Machine-learning estimates, not calculations

[estimated hybrid DFT (HSE06)] monoclinic HfO2, Si_O-Si_Hf complex (remark: shallow levels aren't counted): trap level Et − Ev (4+/6+) = 1.75 eV